# Neural-network predictions for materials that may not exist (not first-principles results)

ML-DFT-r2SCAN run on NaGaSb₄ (Pnma, #62) finished: Tr(κL)/3 of the isotopically pure material at room temperature (BTE, r2SCAN functional) = 0.92 W/(m·K)